Estimated by a model fitted to DFT

| formula | symmetry | system | functional | remark | result |
|---|---|---|---|---|---|
| wurtzite ZnO | - | N diffusing interstitially, triply negative | estimated DFT-r2SCAN | - | migration barrier 1.67 eV |
| α-quartz GeO2 | No. 152 | Mg–Zn complex (Mg_Ge–Zn_Ge) | ML-estimated DFT-HSE06 | shallow levels aren't counted | (−2/−3) thermodynamic transition level above the valence band edge 4.27 eV |
| zincblende InP | No. 216 | Li–vacancy complex (Li_In–Vac_P) | ML-DFT-HSE06 | - | binding energy (isolated defects minus complex) for neutral defects 2.43 eV |
| m-ZrO2 | - | Ta–Fe complex (Ta_Zr–Fe_i) | estimated DFT-HSE06 | - | binding energy (isolated defects minus complex) for (Ta_Zr–Fe_i)⁻¹ formed from Ta_Zr⁰ + Fe_i⁻¹ 0.43 eV |
| HfO2 | Pca21 | Cu on Hf's site next to Nb on Hf's site | ML-DFT-HSE06 | - | binding energy (isolated defects minus complex) for Fermi energy at mid-gap 0.92 eV |
| diamond-cubic Ge | - | As–Pd complex (As_Ge–Pd_Ge) | ML-DFT-HSE06 | - | binding energy (isolated defects minus complex) for (As_Ge–Pd_Ge)⁻¹ formed from As_Ge⁺¹ + Pd_Ge⁻² 0.84 eV |
| AlN | P63mc | Mn migration by the interstitial mechanism, wurtzite, charge +2 | ML-predicted DFT-r2SCAN | - | migration barrier 2.08 eV |
| 4H-SiC | - | F–S complex (F_C–S_C) | estimated DFT-HSE06 | - | binding energy (isolated defects minus complex) for (F_C–S_C)⁺² formed from F_C⁺¹ + S_C⁺¹ 0.89 eV |
| zincblende Si0.5Ge0.5 | - | As–Bi complex (As_Si–Bi_Si), an ordered alloy | ML-DFT-HSE06 | - | binding energy (isolated defects minus complex) for (As_Si–Bi_Si)⁺² formed from As_Si⁺¹ + Bi_Si⁺¹ -0.24 eV |
| hexagonal La2O3 | No. 164 | Be–vacancy complex (Be_La–Vac_O) | surrogate DFT-HSE06 | shallow levels aren't counted | (+1/0) thermodynamic transition level below the conduction band edge 1.21 eV |
| ordered crystalline InGaZnO4 | - | vanadium diffusing interstitially, triply positive | ML-DFT-r2SCAN | - | migration barrier 1.12 eV |
| wurtzite GaN | No. 186 | C–K complex (C_Ga–K_i) | ML-DFT-HSE06 | - | binding energy (isolated defects minus complex) for (C_Ga–K_i)⁺² formed from C_Ga⁺¹ + K_i⁺¹ 0.29 eV |
| tetragonal SrTiO3 | I4/mcm | Lu on Ti's site next to Sc on Ti's site | ML-predicted DFT-HSE06 | - | binding energy (isolated defects minus complex) for neutral defects 0 eV |
| sinoite (Si2N2O) | - | Mg–Mn complex (Mg_Si–Mn_Si) | ML-DFT-HSE06 | shallow levels aren't counted | (−2/−3) thermodynamic transition level above the valence band edge 4.23 eV |
| zincblende AlAs | - | vanadium diffusing interstitially, net charge 0 | estimated DFT-r2SCAN | - | migration barrier 1.46 eV |
| garnet Y3Al5O12 | - | O-vacancy-assisted migration of O-site S, doubly positive | surrogate DFT-HSE06 | - | migration barrier 1.76 eV |
| Si-I | - | Te–Cu complex (Te_Si–Cu_i) | ML-estimated DFT-HSE06 | shallow levels aren't counted | (+3/+2) thermodynamic transition level above the valence band edge 0.15 eV |
| c-In2O3 | - | Zr–Cr complex (Zr_In–Cr_i) | estimated DFT-HSE06 | - | binding energy (isolated defects minus complex) for (Zr_In–Cr_i)⁺² formed from Zr_In⁺¹ + Cr_i⁺¹ -0.35 eV |
| bixbyite Sc2O3 | - | Co diffusing interstitially, singly positive | ML-DFT-HSE06 | - | migration barrier 1.51 eV |
| α-quartz SiO2 | No. 154 | Al–vacancy complex (Al_Si–Vac_Si) | ML-estimated DFT-HSE06 | - | binding energy (isolated defects minus complex) for Fermi energy at the valence band edge 2.44 eV |
| alpha-Al2O3 | R-3c | Ti on Al's site next to interstitial Na | estimated DFT-HSE06 | - | binding energy (isolated defects minus complex) for (Ti_Al–Na_i)⁻² formed from Ti_Al⁻¹ + Na_i⁻¹ 0.64 eV |
| β-Si3N4 | - | Cr diffusing interstitially, triply positive | ML-DFT-r2SCAN | - | migration barrier 0.48 eV |
| rocksalt MgO | - | Be diffusing interstitially, net charge 0 | ML-estimated DFT-r2SCAN | - | migration barrier 1.8 eV |
| zincblende CdTe | - | Cd-vacancy-assisted migration of Cd-site Sn, net charge 0 | ML-DFT-r2SCAN | - | migration barrier 1.38 eV |
| rutile TiO2 | No. 136 | Te–Ni complex (Te_O–Ni_i) | ML-DFT-HSE06 | shallow levels aren't counted | (+2/+1) thermodynamic transition level above the valence band edge 1.86 eV |
| ceria (CeO2) | Fm-3m | vacancy of O next to interstitial N | ML-estimated DFT-HSE06 | - | binding energy (isolated defects minus complex) for (Vac_O–N_i)⁺⁴ formed from Vac_O⁺² + N_i⁺² 0.12 eV |
| ZB GaAs | - | F–Si complex (F_As–Si_Ga) | ML-estimated DFT-HSE06 | - | binding energy (isolated defects minus complex) for neutral defects 0.77 eV |
| zincblende ZnTe | - | Co diffusing interstitially, singly positive | estimated DFT-r2SCAN | - | migration barrier 0.47 eV |
| zincblende GaP | - | N diffusing interstitially, singly positive | ML-estimated DFT-HSE06 | - | migration barrier 1.5 eV |
| c-BN | - | Hf–Y complex (Hf_B–Y_B) | ML-DFT-HSE06 | - | binding energy (isolated defects minus complex) for Fermi energy at mid-gap 0.37 eV |
| MoS2 | P63/mmc | vanadium migration by the interstitial mechanism, bulk 2H, charge 0 | ML-DFT-r2SCAN | - | migration barrier 1.4 eV |
| rocksalt TaC | - | C-vacancy-assisted migration of C-site Sn | surrogate DFT-r2SCAN | - | migration barrier 5.11 eV |